Calculated results with some random noise added

{"formula": "polar orthorhombic HfO2", "case": "Mg_Hf substitutional defect directly beside La on the Hf sublattice", "xc": "approximate HSE06", "binding energy of the pair in charge state -3 [eV]": -0.08}